Estimates only: a machine-learned model predicted what each named method would give, and no value below is a calculation or measurement. Some random noise has been added.

With the ML-HSE06 functional, the pair binding energy (neutral pair from neutral constituents, energy cost of separating the pair) for Ni on Ge's site next to interstitial Cr in zinc-blende SiGe (F-43m, an ordered alloy) works out to about 2.0 eV.
With exchange and correlation described by ML-HSE06, the E_bind (neutral pair from neutral constituents, isolated defects minus complex) for an interstitial hydrogen atom complexed with vanadium at the germanium position in zincblende SiGe (long-range-ordered alloy) is 1.76 eV.
For reference, the ML-HSE06 pair binding energy (> 0 is attractive) for neutral pair from neutral constituents for the complex formed by substitutional sulfur and substitutional zirconium in silicon-I is 1.64 eV.
Checked the ML-HSE06 total binding energy for a complex of one vacancy and one Sn and one B on adjoining lattice sites in diamond-cubic Ge (Fd-3m) (remark: all defects neutral) and got 0.8 eV.
The ML-HSE06 value of the incremental binding energy (separate cluster and interstitial minus the combined complex, all neutral) for the complex formed when zirconium at an interstitial site joins a vacancy with four Te on neighbouring lattice sites in diamond-cubic Ge is 1.59 eV.
Property: pairing energy (neutral pair from neutral constituents, positive means attraction); system: a defect pair of a substitutional Zr dopant and a substitutional Hf dopant in α-Ge; ML-HSE06 value: 2.1 eV.
For the complex binding energy for neutral pair from neutral constituents (positive means attraction) of the S_i-Nb_i associate in zinc-blende SiGe (F-43m, alloy in an ordered configuration), ML-HSE06 yields 0.7 eV.
